ML estimates for materials that may not exist (not first-principles results).

Calculations on amorphous Si83B17 oxynitride with 5% N with ML-r2SCAN with HSE06's shift (remark: a learned potential made the glass; this method failed a lab check) yield a predicted Tauc-plot optical bandgap of 7.20 eV. With ML-r2SCAN with HSE06's shift, we obtain for a-HfO2–La2O3–Ta2O5–ZrO2 (80.7 mol% HfO2, 10.2 mol% La2O3, 3.4 mol% Ta2O5, 5.7 mol% ZrO2) (remark: a learned potential made the glass; this method failed a lab check) a predicted Tauc-plot optical bandgap of 5.28 eV. With ML-r2SCAN with HSE06's shift, we obtain for amorphous Si51Cu30Al19 oxynitride with 25% N (remark: a learned potential made the glass; this method failed a lab check) a predicted Tauc-plot optical bandgap of 4.22 eV. With ML-r2SCAN with HSE06's shift, we obtain for a-Sb4Te83Se13 (at.%) (remark: a learned potential made the glass; this method failed a lab check) a predicted Tauc-plot optical bandgap of 0.51 eV. With ML-r2SCAN with HSE06's shift, we obtain for amorphous Sc38Al37Si21B4 oxide (remark: a learned potential made the glass; this method failed a lab check) a predicted Tauc-plot optical bandgap of 5.87 eV. Calculations on a-Ti68As26S6 (at.%) with ML-r2SCAN with HSE06's shift (remark: a learned potential made the glass; this method failed a lab check) yield a predicted Tauc-plot optical bandgap of 3.00 eV. With ML-r2SCAN with HSE06's shift, we obtain for a-Sr21Te53Se26 (at.%) (remark: a learned potential made the glass; this method failed a lab check) a predicted Tauc-plot optical bandgap of 1.00 eV. With ML-r2SCAN with HSE06's shift, we obtain for a-SnO2–SiO2–ZrO2–TeO2 (37 mol% SnO2, 31 mol% SiO2, 21 mol% ZrO2, 11 mol% TeO2) (remark: a learned potential made the glass; this method failed a lab check) a predicted Tauc-plot optical bandgap of 4.00 eV.